rhombohedral MoS₂(0001)/BaTiSi₃O₉(112̄0) stack
functional: ML-r2SCAN+rVV10
remark: this method failed a lab check
work of separation: 0.21 J m⁻²

junction between Al₀.₁₈₇₅Ga₀.₈₁₂₅As₀.₅Sb₀.₅ and GaAs on a (001) Al₀.₉₃₇₅Ga₀.₀₆₂₅As substrate
functional: ML-HSE06 with spin–orbit coupling
remark: this method failed a lab check
E_c(GaAs) - E_c(Al₀.₁₈₇₅Ga₀.₈₁₂₅As₀.₅Sb₀.₅): -0.31 eV

RbHSO4 (Pc)
functional: ML-r²SCAN
predicted energy gap: 6.26 eV

CaCuGe₄O₁₀ (P4/ncc)
functional: ML-r2SCAN and HSE06
ε(0): 7.9

TaC/ZnTe(001) interface
functional: ML-r²SCAN
interface energy per unit area: 1.40 J m⁻²

Pd(001)/ζ-Fe2N-structured Mo₂C(111) interface
functional: ML-r2SCAN+rVV10
remark: this method failed a lab check
work of separation: 4.05 J m⁻²

Si5B11C5P11 (Pmm2)
functional: ML-HSE
predicted energy gap: 1.18 eV

Ce3Al4Cl (Pnma)
functional: ML-r²SCAN
ħω_p: 1.50 eV

Sr5Si6Ge5N18 (Pnma)
functional: ML-r²SCAN
r2SCAN-calculated ε_inf: 4.46

Cs₈Mn₃Si₂Se₆S₅ (Cc), at 300 K
functional: ML-r2SCAN+rVV10
lattice contribution to thermal conductivity in the isotopically pure limit: 0.36 W/mK

K3Mg2GeI9 (P-1)
functional: ML-r²SCAN
bulk modulus K: 12.8 GPa

lithium yttrium molybdenum nitride LiY₃Mo₂N₆ (Ama2)
functional: ML-r²SCAN
bulk modulus K: 181 GPa